According to ML-DFT-r2SCAN, AgNi₂S₂ [I4/mmm, no. 139] has a reflectivity at 450 nm of 34 %.

At the ML-DFT-r2SCAN level, SrAg5Mg2 [Immm] shows a ρ0 × λ of 14 ×10⁻¹⁶ Ω m².

At the ML-r²SCAN+U level, BaSrMnO₄ [I4mm, no. 107] (for T = 300 K) shows a percentage contribution of four-phonon processes to the scattering of heat-carrying phonons of 6.

According to ML-r²SCAN+U, Rb₃V₃O₈ [P-3m1, no. 164] has a splitting between the lowest CB and the next like-spin CB of 0.0 eV.

According to ML-r²SCAN+U, TiTaO4 [Cmm2] has a theoretical minimum κL of 1.6 W/m·K.

At the ML-DFT-r2SCAN level, MnIr3Pd5Pt3 [Amm2] shows a universal anisotropy index A^U of 0.4.

At the ML-DFT-r2SCAN level, CrNi₂Ir [P4/nmm, no. 129] shows a spin polarization ratio at the Fermi energy (absolute value) of 5 %.

At the ML-r²SCAN+D4 level, Ra₂P [P-3m1, no. 164] shows a volume per atom of 50 A^3/atom.

At the ML-r²SCAN+rVV10 shifted to the HSE06 gap level, P3H12F3N [Pnma] shows a n(0) of 1.54.

At the ML-DFT-HSE06 level, Al₃BN₄ [Cm, no. 8] shows an electronic contribution to the polarizability of 10 Å³ per formula unit.

At the ML-DFT-r2SCAN level, La₂Mg₄NiPt [Amm2, no. 38] shows a localized surface plasmon resonance quality factor −ε1/ε2 at 633 nm of 0.2.

According to ML-r²SCAN+rVV10, YTa3InC3N11 [P1] has a predicted minimum vertical gap between the valence and conduction bands of 1.7 eV.

At the ML-r²SCAN+rVV10 shifted to the HSE06 gap level, C19H13ClO2 [P21] shows an Abbe's number of 12.

According to ML-r²SCAN+U, SrNiP₄O₁₀ [P6₃mc, no. 186] has a mean LO phonon frequency ωLO of 55 meV.

At the ML-r²SCAN+rVV10 level, Rb2Ba6Sb5HO [I4/mcm] shows a vibrational Helmholtz energy A_vib at 600 K of -230 meV atom⁻¹.

At the ML-DFT-r2SCAN level, La₂ZnCa₂ [P4/mbm, no. 127] shows a Debye-averaged speed of sound of 2.1 km/s.

According to ML-r²SCAN+rVV10 shifted to the HSE06 gap, C₈H₁₆CuIN₂ [C222₁, no. 20] has a long-wavelength birefringence of 0.05.

According to ML-r²SCAN+U, NdCoO₃ [Pnma, no. 62] (for T = 300 K) has a lattice thermal diffusivity of 2.6 mm²/s.

According to ML-DFT-r2SCAN, Zr₆Ni₅Ga [Immm, no. 71] has a largest principal plasma frequency of 3.3 eV.

At the ML-DFT-r2SCAN level, Sr7V14CuSO46 [P63mc] shows a vibrational Helmholtz energy A_vib at 298 K of 43 meV atom⁻¹.

According to ML-DFT-r2SCAN, YNb₂GaGe [I4mm, no. 107] has a real dielectric function ε1(633 nm) of 6.

At the ML-DFT-r2SCAN level, Th₂MgZr₂ [P-3m1, no. 164] shows a lateral contraction ratio ν of 0.29.

At the ML-DFT-r2SCAN level, the (100) surface of Ba3Be2Si2N6 [C2] (from the bulk band edges) shows an electron affinity of -0.4 eV.

At the ML-r²SCAN+rVV10 level, MgNbO2 [P4/mmm] shows a cohesive energy of 6.1 eV atom⁻¹.